Rough figures, taken from calculations and perturbed at random

{"formula": "monoclinic HfO2", "case": "1NN complex of Zr occupying one Hf site with a single Mg atom replacing Hf", "xc": "approximate HSE06", "remark": "the host may rearrange around Mg_Hf–Zr_Hf(+1); a lower state of Mg_Hf–Zr_Hf(+1) may be missing; the host may rearrange around Mg_Hf(+1)", "fixed-charge binding energy (q = +1) [eV]": 0.23}
{"formula": "wurtzite GaN", "sg": "P63mc", "case": "vacancy of Ga next to interstitial F", "xc": "approximate HSE06", "remark": "v_Ga–F_i(0) can rearrange into a lower defect; v_Ga–F_i can rearrange into a lower defect; F_i can rearrange into a lower defect", "binding energy (positive if they attract) (v_Ga(+1) + F_i(-1) → v_Ga–F_i(0)) [eV]": 2.19}
{"formula": "4H-SiC", "sg": "P63mc", "case": "interstitial H beside substitutional Ga on the Si sublattice", "xc": "approximate HSE06", "thermodynamic charge transition level (0/-2) from the valence band [eV]": 2.03}